formula, theory, remark, result
NaI (100) (Fm3̄m)/Cu₂CdGeTe₄ (001) (I4̄2m) junction, ML-r2SCAN+rVV10 with HSE06 band edges, -, VBM of NaI relative to Cu₂CdGeTe₄ -1.86 eV
MoTe₂ (0001) (P6₃/mmc)/CdTe (110) (F4̄3m) junction, ML-r2SCAN+rVV10 with HSE06 band edges, -, VBM of MoTe₂ relative to CdTe 0.34 eV
"CdZnTe₂ (001) (P4̄m2) [zincblende (100)]/Si (111) (Fd3̄m) junction, lattice match 2", ML-r2SCAN+rVV10 with HSE06 band edges, -, VBM of CdZnTe₂ relative to Si -0.43 eV
"LiI (100) (Fm3̄m)/Ge (110) (Fd3̄m) junction, lattice match 2", ML-r2SCAN+rVV10 with HSE06 band edges, -, VBM of LiI relative to Ge -2.20 eV
KNdTe₂ (0001) (R3̄m)/P (010) (Cmce) junction, ML-r2SCAN+rVV10 with HSE06 band edges, 4f levels left out, VBM of KNdTe₂ relative to P 0.39 eV
Pnma PbBr2(001) on Cmce P(010), ML-r2SCAN+rVV10 with HSE06 band edges, -, VBM of PbBr₂ relative to P -2.20 eV
C (111) (Fd3̄m)/PbZrO₃ (001) (Pbam) junction, ML-r2SCAN+rVV10 with HSE06 band edges, -, VBM of C relative to PbZrO₃ 0.75 eV
P-3m1 Nd2O2S(01-11) on Pnna BiTaO4(110), ML-r2SCAN+rVV10 with HSE06 band edges, 4f levels left out, VBM of Nd₂O₂S relative to BiTaO₄ 1.33 eV